Approximate values from a learned model for materials that may not exist (not simulated directly)

[ML-r²SCAN] LuV gate electrode on Al2O3 (remark: a learned potential made the glass; this method failed a lab check): effective workfunction Φ_eff = 3.3 eV
[an ML model of the study of adsorption in HSE06 (starting from r2SCAN's structures)] FeGaB (Pmma), (001) surface: ΔE_O* (HSE06) = 0.0 eV
[ML-r2SCAN+rVV10] As2 Ga1 Li1 Na2 (Cmce, No. 64): average linear thermal expansion coefficient at 300 K = 22 10⁻⁶/K
[ML-r2SCAN+rVV10] As2 Mg1 (I4_122, No. 98), calculated at 300 K: monoisotopic lattice thermal conductivity = 7 W/(m·K)
[ML-RPBE] Fe1 Lu2 Mn1 Sn2 (Fm-3m, No. 225), (100) face: RPBE adsorption energy of CO = -1.8 eV
[ML-r2SCAN+rVV10] Al5 La2 Pd3 Si2 (P-6m2, No. 187), (0001) face: work function = 3.7 eV
[ML-r2SCAN+rVV10 with HSE06 band edges] ML WSe2 supported on Pt(100) (remark: this method failed a lab check): Schottky barrier Φn = 1.1 eV
[ML-r²SCAN] Ca4 H2 O11 Si3 (Ama2, No. 40), (010) face, from the bulk band edges: ionization potential (IP) = 6.2 eV
[ML-HSE06] α-hafnium molybdate, (0001) face, from the bulk band edges: ionization potential (IP) = 10.0 eV
[ML-r²SCAN] Ge6 Ni1 Sn3 Te6 (R-3, No. 148): predicted bandgap = 0.0 eV
[ML-r²SCAN] B7 Ir1 Nb8 Sn8 (P-31m, No. 162): enthalpy of formation = -0.4 eV atom⁻¹
[ML-HSE06] Ag2 Np1 S4 Tl2 (C2/m, No. 12): predicted bandgap = 1.7 eV
[ML-r²SCAN] Al1 Ni5 Sc12 (Immm, No. 71): plasma energy ħω_p (r2SCAN) = 1.6 eV
[ML-r2SCAN+rVV10 with HSE06 band edges] P63/mmc CrSb(10-10) on Pnma Ca2SiO4(100) (remark: this method failed a lab check): Schottky barrier Φn = 3.3 eV
[ML-HSE06 with spin–orbit coupling] Ge/In0.0625Al0.4375Ga0.5As heterojunction grown on In0.0625Al0.9375P(110) (remark: this method failed a lab check): hole barrier from Ge into In0.0625Al0.4375Ga0.5As = 0.9 eV
[ML-r²SCAN] In1 N4 P1 Zn2 (Pc, No. 7): conduction-band effective mass = 0.27 mₑ
[ML-r²SCAN] SrMgHf2S6 (C2/m): ion-clamped dielectric constant (r²SCAN) = 5.6
[ML-r²SCAN] amorphous 87.6SiO2·9.3MgO·3.1La2O3 (remark: a learned potential made the glass): predicted Eg including tail states = 4.5 eV
[ML-r²SCAN] Al1 Ge1 Pt1 (P4mm, No. 99): enthalpy of formation = -0.6 eV atom⁻¹
[ML-r²SCAN] As3 Hf2 Ti1 (P-3m1, No. 164): bulk elastic modulus = 128 GPa
[ML-r²SCAN] Bi1 K1 La1 Na1 O5 (P4/nmm, No. 129), (Bi_K + K_Bi) defect complex, charge: 0: formation energy of a close antisite pair = 2.9 eV
[ML-r²SCAN] fcc aluminium, isolated Mo impurity: impurity solution energy relative to its pure element = -0.9 eV
[an ML model of a learned potential] Ta0.61Si0.39O1.51N0.53 glass: volumetric mass density = 5.6 g/cm^3
[ML-r²SCAN] Cu1 Ga3 In4 Sr2 (P-4m2, No. 115): bare plasma frequency ωpl = 4.5 eV